ML-r2SCAN+U and HSE06 predicts that Ba₃Fe₂TiO₉ in P6₃mc, No. 186 has an ion-clamped dielectric constant of 6.0.
ML-HSE06 predicts that NbAlSiPtO₈ in P2₁/m, No. 11 has an ion-clamped dielectric constant of 4.5.
ML-r2SCAN and HSE06 gives Lu₂ZnO₄ in Imm2, No. 44 an ion-clamped dielectric constant of 3.7.
ML-r²SCAN gives K₂Hf₆O₁₃ in C2/m, No. 12 an electronic part of the relative permittivity at the r²SCAN level of 3.7.
ML-r²SCAN predicts that SrBi₅O₉ in P1, No. 1 has an electronic part of the relative permittivity at the r²SCAN level of 6.0.
ML-r2SCAN and r2SCAN+rVV10 gives CuAl3Se5 in Cmce an ion-clamped dielectric constant of 5.9.
ML-r²SCAN predicts that Zn2AlBS4 in I-4 has an electronic part of the relative permittivity at the r²SCAN level of 5.9.
ML-HSE06 gives UO₂(H₂AsO₄)₂·H₂O in C2/c, No. 15 an ion-clamped dielectric constant of 2.8.
ML-HSE06 predicts that Mg₃Ni₁₃WO₁₉ in Immm, No. 71 has an ion-clamped dielectric constant of 4.5.
ML-r²SCAN gives SrLaCuN₂ in Cmcm, No. 63 an ion-clamped dielectric constant of 9.
ML-r²SCAN gives Sr2(PO4)I in P21/c an ion-clamped dielectric constant of 3.0.
ML-r2SCAN+U and HSE06 predicts that BaV2O6 in Cm has an ion-clamped dielectric constant of 4.1.
ML-r2SCAN+U and HSE06 predicts that Ba₂Ti₃Mn₃Mo₂O₂₀ in P312, No. 149 has an ion-clamped dielectric constant of 4.5.
ML-r2SCAN+U and HSE06 gives Fr₂CoF₆ in Fm3̄m, No. 225 an ion-clamped dielectric constant of 2.3.
ML-PBEsol+U predicts that Hf₂AlIn₂FeO₉ in P1̄, No. 2 has an ion-clamped dielectric constant of 5.0.
ML-HSE06 gives Fr₂KCo(CN)₆ in P2₁/c, No. 14 an ion-clamped dielectric constant of 2.4.